Q: What does ML-r²SCAN+rVV10 give for a-FeScSe (atomic ratio Fe:Sc:Se = 39:20:41) (remark: a learned potential made the glass)?
A: The Young modulus is 58 GPa.

Q: What does ML-r²SCAN+rVV10 give for amorphous C88Ir7Al5 oxide (remark: a learned potential made the glass)?
A: The Young modulus is 40.7 GPa.

Task: estimate the ML-r²SCAN+rVV10 result for a-SiAsSeS (atomic ratio Si:As:Se:S = 4:40:12:44) (remark: a learned potential made the glass).
Answer: Young modulus 14.8 GPa

Task: estimate the ML-r²SCAN+rVV10 result for amorphous Zr89Te11 oxide (remark: a learned potential made the glass).
Answer: Young modulus 124 GPa

Q: What does ML-r²SCAN+rVV10 give for a-La–Si–Al–O (16.2 at.% La, 12 at.% Si, 9.4 at.% Al and 62.4 at.% O) (remark: a learned potential made the glass)?
A: The Young modulus is 83 GPa.

Q: What does ML-r²SCAN+rVV10 give for amorphous B84La16 oxide (remark: a learned potential made the glass)?
A: The Young modulus is 54 GPa.

Q: What does ML-r²SCAN+rVV10 give for amorphous Y65La35 oxide (remark: a learned potential made the glass)?
A: The Young modulus is 95 GPa.

Q: What does ML-r²SCAN+rVV10 give for a-GaSiSbSe (atomic ratio Ga:Si:Sb:Se = 5:42:15:38) (remark: a learned potential made the glass)?
A: The Young modulus is 36.8 GPa.